{"formula": "(2 0 -1) ordered Mg0.5Zn0.25Cd0.25H2 surface", "sg": "C2/c", "xc": "ML-r2SCAN", "specific surface energy [J m-2]": 0.34}
{"formula": "Mg3InGa3Se8", "sg": "Pmn21", "xc": "ML-r²SCAN+rVV10, quasi-harmonic to first order", "r2SCAN-calculated average linear thermal expansivity at T = 300 K [ppm/°C]": 9.6}
{"formula": "Na2NiO2", "sg": "Cmc21", "case": "interstitial O diffusion, path: the easiest", "xc": "ML-r²SCAN on a learned potential's paths", "migration energy [eV]": 1.11}
{"formula": "a-Si0.8Al0.2O1.38N0.35", "xc": "an ML model of a learned potential", "mass density [g/cm^3]": 2.50}
{"formula": "cubic TiN (100)/cubic YZn (100), fit 2", "xc": "ML-r²SCAN+rVV10", "remark": "this method failed a lab check", "ideal work of separation [J m-2]": 1.94}
{"formula": "P21/m TaSe3(001) on Pnma LaRhO3(001)", "xc": "ML-r²SCAN+rVV10 with HSE06 band edges", "remark": "this method failed a lab check", "n-type barrier height [eV]": 0.96}
{"formula": "In0.3125Ga0.6875As0.5625P0.4375/In0.6875Ga0.3125As0.3125P0.6875 on InP(110)", "xc": "ML-HSE06 + SOC", "remark": "this method failed a lab check", "conduction band offset of In0.6875Ga0.3125As0.3125P0.6875 with respect to In0.3125Ga0.6875As0.5625P0.4375 [eV]": 0.08}
{"formula": "Bi2WO6 (bismuth tungstate)", "sg": "C2/m", "xc": "ML-r²SCAN+rVV10", "m_h* [m_e]": 1.91}
{"formula": "Sr20Sb9AsAu2N", "sg": "Im-3", "xc": "ML-r²SCAN+rVV10", "shear elastic modulus [GPa]": 20.2}
{"formula": "Sr3Al4SeO12", "sg": "Pmma", "xc": "ML-r2SCAN", "bulk modulus K [GPa]": 160}
{"formula": "Cs3AuO2", "sg": "C2/m", "case": "O vacancy", "xc": "ML-r²SCAN+rVV10 with HSE06 band edges", "remark": "further charges may be stable", "transition level ε(0/-) measured from the VBM [eV]": 2.77}
{"formula": "Sc2Al3Ga3Au5Se2", "sg": "P2/m", "xc": "ML-r2SCAN", "ω_p [eV]": 3.86}
{"formula": "a-HfO2 covered by Ta3Co", "xc": "ML-r2SCAN", "remark": "a learned potential made the glass", "unrelaxed work of separation [J m-2]": 3.35}
{"formula": "a-B2O3-SiO2 (molar ratio 75.4:24.6)", "xc": "ML-r²SCAN with HSE06's shift", "remark": "a learned potential made the glass; this method failed a lab check", "estimated Tauc optical gap [eV]": 8.03}
{"formula": "a-Zr58P42", "xc": "ML-r2SCAN", "remark": "a learned potential made the glass; the modulus is about 15% above a fully relaxed glass's", "Young modulus [GPa]": 138}
{"formula": "Co5SnP2", "sg": "I4/mmm", "xc": "ML-r²SCAN+rVV10", "ω_p [eV]": 3.73}
{"formula": "film of rhombohedral LaAlO3 (01-12) on trigonal MgAl2C2 (0001)", "xc": "ML-r²SCAN+rVV10 with HSE06 band edges", "valence band offset of LaAlO3 with respect to MgAl2C2 [eV]": -2.74}
{"formula": "Ni2Zn", "sg": "C2/m", "xc": "ML-r2SCAN", "shear elastic modulus [GPa]": 73}
{"formula": "a-Se46Te28Hf26", "xc": "ML-r²SCAN with HSE06's shift", "remark": "a learned potential made the glass; this method failed a lab check", "estimated Tauc optical gap [eV]": 1.46}
{"formula": "a-ZrO2 covered by crystalline Mo3Ti", "xc": "ML-r2SCAN", "remark": "a learned potential made the glass; this method failed a lab check", "effective work function of the metal on the dielectric [eV]": 3.83}
{"formula": "ScPdB", "sg": "Pnma", "case": "B and Pd on each other's sites, charge: 0", "xc": "ML-r2SCAN", "energy cost of swapping two nearby atoms [eV]": 1.86}
{"formula": "BiRaO(PO4)", "sg": "P21/c", "case": "(1 0 -2) surface", "xc": "ML-r2SCAN", "ionization energy [eV]": 5.60}
{"formula": "ZnMnAl4Se8", "sg": "C2", "case": "(011) surface", "xc": "ML-r2SCAN", "specific surface energy [J m-2]": 0.56}
{"formula": "(1 0 1) FeCo2NiN surface", "sg": "P4/mmm", "xc": "ML-r2SCAN", "E_vac − E_F [eV]": 4.53}
{"formula": "WCoRhBe", "sg": "F-43m", "xc": "ML-r2SCAN", "bulk modulus K [GPa]": 243}
{"formula": "(1 0 1) NbRh3Al2 surface", "sg": "P4/mmm", "xc": "an ML model of the study of adsorption in HSE06+D4 (starting from r²SCAN's structures)", "ΔE_ads of O (HSE06-D4) [eV]": -2.02}
{"formula": "a-SnO2-Ga2O3-ZnO (molar ratio 43.6:21.2:35.2)", "xc": "ML-r2SCAN", "remark": "a learned potential made the glass", "zero-frequency dielectric constant": 13.6}
{"formula": "(1 0 1) Rb2CaThO4 surface", "sg": "P2/m", "case": "from the bulk band edges", "xc": "ML-HSE06", "ionization energy [eV]": 3.97}
{"formula": "a-ZrO2 covered by AlSn, with 4.5 interfacial O atoms per nm²", "xc": "ML-r2SCAN", "remark": "a learned potential made the glass; this method failed a lab check", "effective work function of the metal on the dielectric [eV]": 3.72}
{"formula": "Ti2MnRh3", "sg": "Pmmm", "xc": "ML-r2SCAN", "estimated energy band gap [eV]": 0.00}
{"formula": "Sc9Sb7Te4", "sg": "R-3m", "xc": "ML-r2SCAN", "shear elastic modulus [GPa]": 34.8}
{"formula": "PtSi (platinum silicide)", "sg": "Pnma", "case": "(1 0 1) surface", "xc": "an ML model of the study of adsorption in HSE06 (starting from r²SCAN's structures)", "HSE06 adsorption energy of CO [eV]": -0.99}